Estimates, from a fitted model

Columns: ML-estimated shear wave velocity [km/s]; ML-estimated enthalpy of formation [eV per atom]
ordered Al0.5In0.5F3: 3.02 -3.37
CuCdInO3: 2.32 -1.36
Ni0.99Cr0.01: 3.09 0.00
MgSnSb2: 1.92 -0.21
BaZn3P2H2O10: 2.88 -2.27
FeSiS3: 2.75 -0.76
Sr3Sc2(MnO4)3 (Ia-3d): 4.14 -2.90
Mg4GaAgS6: 2.71 -1.32